Source of all values: a machine-learned model estimating the named method's output, not calculations or measurements. Some random noise has been added.

The ML-estimated r2SCAN+rVV10 functional places the relaxed separation work for Zn(0001)/NbB(111) (CrB type) with Al impurities at 1.3e15 cm⁻² between film and substrate (remark: this method has passed no lab check, and failed one on pairs that react) at about 1.6 J/m^2.
The work of separation (relaxed separated slabs minus the joined interface, per unit area, with the impurity on its preferred side) that ML-estimated r²SCAN assigns to an interface holding an amount of P equivalent to 2/3 ML between Ru(0001) and SrO(001) (rock salt type) (remark: not checked against measurements) is 0.4 J/m^2.
The ML-estimated r2SCAN+rVV10 functional places the relaxed work of separation for an overlayer of Al(111) on B-ended ZrB2(0001) (aluminium diboride type) with N at 3.3 atoms per nm² at the buried interface (remark: this method has passed no lab check, and failed one on pairs that react) at 3.0 J/m^2.
For reference, the ML-estimated r2SCAN+rVV10 impurity-modified work of separation for an overlayer of Al(111) on Al-ended AlB2(0001) (aluminium diboride type) with H at 7.5 atoms per nm² at the buried interface (remark: this method has passed no lab check, and failed one on pairs that react) is 1.1 J/m^2.
Method: ML-estimated r2SCAN+rVV10; property: relaxed work of separation (impurity left on the energetically preferred surface); structure: the NiAl(110)/Ta2C(01-12) (anti-CdI2 type) junction incorporating N impurities at 1.0e15 cm⁻² (remark: this method has passed no lab check, and failed one on pairs that react); value: 2.94 J/m^2.
The entry for IrSi(011) (MnP type) covered first with S at an areal density of 6.0 nm^-2 and then with Au(001) (remark: not checked against measurements) records the ML-estimated r²SCAN work of separation (relaxed, with the impurity staying on whichever surface gives the lower energy) as 0.4 J/m^2.
Based on ML-estimated r²SCAN, the interfacial work of separation for the Ru(0001)/Hf-ended HfB2(0001) (aluminium diboride type) boundary decorated with C at a dose of 1.3e15 cm^-2 (remark: not checked against measurements) is estimated at about 3.5 J/m^2.
